# Learned estimates of DFT results

## Ba2Ca2ZnCdAs4 [No. 36], As_Ca
ML-r2SCAN with HSE06 band edges results
remark: further charges may be stable
E(0/+) - E_VBM: 0.63 eV

## magnesium selenate (MgSeO4) [No. 14]
ML-DFT-HSE06 results
electronic part of the relative permittivity (ε_el): 2.72

## Ga(010)/SnO2(101)
ML-r2SCAN+rVV10 results
remark: this method failed a lab check
ideal work of separation: 1.89 J m⁻²

## K2CaP4O12 [No. 82]
ML-DFT-r2SCAN results
conduction-band effective mass: 0.54 m₀

## Mg3BeNb4O14 [No. 227]
ML-DFT-r2SCAN results
r2SCAN high-frequency relative permittivity: 4.97

## YScV2O8 [Fddd]
ML-DFT-HSE06 results
total (electronic + ionic) dielectric constant: 15.8

## Cs3Ag8HgP4Se16 [P-1]
ML-DFT-r2SCAN results
ΔH_f: -0.40 eV per atom

## Ra2InSbS5 [No. 62]
ML-r2SCAN+rVV10 results
G: 18.4 GPa

## GaSb with an a-Ge0.7Zr0.3O2 overlayer
ML-r2SCAN with hybrid band edges results
remark: a learned potential made the glass; this method failed a lab check
barrier height for electrons going from GaSb to Ge0.7Zr0.3O2: 1.45 eV

## Be2GeSiP4 [No. 82], O_P
ML-r2SCAN with HSE06 band edges results
remark: further charges may be stable
E(−/0) - E_VBM: 1.18 eV

## Zr0.59La0.32Al0.09O1.795 glass
ML-DFT-r2SCAN results
remark: a learned potential made the glass
static dielectric constant ε_0: 23.2

## W(110)/Bi2Se3 monolayer junction
ML-r2SCAN+rVV10 with HSE06 band edges results
remark: this method failed a lab check
barrier height Φ_Bn: -0.43 eV

## ThZrV4Cd2O16 [No. 119]
ML-DFT-r2SCAN results
remark: without LO-TO splitting
highest optical phonon frequency at Γ: 943 cm-1

## W3Fe7Si2 [No. 156], (11-20) surface plane
ML-DFT-r2SCAN results
E_vac − E_F: 4.42 eV

## SiLaScOxNy glass (Si:La:Sc = 74:14:12, O:N = 61:39)
an ML model of a learned potential results
mass density ρ_m: 3.44 g/cc

## Tl2PdAs4Se8 [No. 2], (010) surface plane
ML-r2SCAN+rVV10 results
IP: 5.19 eV

## Li2MgSiTe2S2 [No. 31], temperature: 300
ML-DFT-r2SCAN results
isotopically pure average lattice thermal conductivity at room temperature (r2SCAN, BTE): 4.8 W/m-K

## Ni3Cu2Ga [No. 123]
ML-DFT-r2SCAN results
estimated band gap: 0.00 eV

## La6AgAu [No. 139]
ML-DFT-r2SCAN results
ω_p: 2.91 eV

## Ba8AuGe2 [No. 12]
ML-DFT-r2SCAN results
G: 8.5 GPa

## Fe4Co [No. 87], (001) surface plane
ML-DFT-r2SCAN results
E_vac − E_F: 3.83 eV

## CuRhO6 [No. 85]
ML-DFT-r2SCAN results
ΔH_f: -0.32 eV per atom

## amorphous As18Ge29Se45Te8
ML-r2SCAN+rVV10 results
remark: a learned potential made the glass
material density: 4.58 g/cc

## La4GaSe3 [Pm-3m], (100) surface
ML-r2SCAN+rVV10 results
E_vac − E_F: 2.91 eV